Machine-learning estimates, not calculations

## h-BN, Si$_{B}$–C$_{N}$
ML-estimated HSE06 results
remark: shallow levels aren't counted
charge-state transition level (0/−1) referenced to the VBM: 4.93 eV

## α-Al2O3 [R-3c], Hf on Al's site next to interstitial Cu
ML-HSE06 results
binding energy (energy cost of separating the pair) for Fermi energy at the valence band edge: -1.12 eV